amorphous S71Fe29 oxynitride with 16% N by ML-r2SCAN (remark: a learned potential made the glass) -> static relative permittivity εr 8
praseodymium palladium antimonide (PrPd3Sb2) (space group #12) by ML-r2SCAN (remark: 4f levels left out) -> predicted band gap 0.0 eV
Zn4Te3Se (space group R3m), (11-20) surface by ML-r2SCAN -> E_vac − E_VBM 5.5 eV
Zr3In in contact with GaSb (110) by ML-r²SCAN with HSE06 band edges (remark: this method failed a lab check) -> Ec − EF at the interface 0.3 eV
strontium lanthanum germanide (Sr21La6Ge26) (space group #71), (001) surface plane by ML-r2SCAN -> electron work function 2.3 eV
yttrium hafnium magnesium lanthanum oxynitride glass (Hf/(Y+Hf+Mg+La) = 0.2, Mg/(Y+Hf+Mg+La) = 0.17, La/(Y+Hf+Mg+La) = 0.09, N/(N+O) = 0.34) by ML-r²SCAN with HSE06's shift (remark: a learned potential made the glass; this method failed a lab check) -> predicted Tauc gap 3.4 eV
scandium tantalum carbide (Sc4Ta6C9) (space group #8) by ML-r2SCAN -> bulk modulus 238 GPa
GaZr2TaO8 (space group P-1), (10-1) surface by ML-r2SCAN -> specific surface energy 1.2 J m⁻²
ZnGa2Se2O2 (space group #5) by ML-r2SCAN -> electronic contribution to the dielectric constant 5.5
4H-SiC covered by a-Mg0.5Ga0.5O1.71N0.19 by ML-r²SCAN with hybrid band edges (remark: a learned potential made the glass; this method failed a lab check) -> CBO (insulator − the semiconductor) -0.3 eV
Si0.46Zn0.26Al0.21Ba0.07O1.565 glass by ML-r²SCAN+rVV10 (remark: a learned potential made the glass) -> energy of formation ΔEf -2.8 eV per atom
junction between LaScO3 and K0.5Na0.5SbO3, (001) orientation, at the in-plane lattice constant of KTaO3 by an ML model of a dielectric-dependent hybrid + spin-orbit coupling (remark: this method failed a lab check) -> VBO (first layer − the second layer) 0.5 eV